Rough figures, taken from calculations and perturbed at random

{"formula": "Hf0.5Zr0.5O2 in hafnia's polar orthorhombic form, with Hf and Zr in alternate (001) planes", "case": "lanthanum in place of one hafnium atom beside a fluorine atom occupying an oxygen site", "xc": "approximate HSE06", "reaction energy gain for F_O(+1) + La_Hf(-1) → F_O–La_Hf(0) [eV]": 0.67}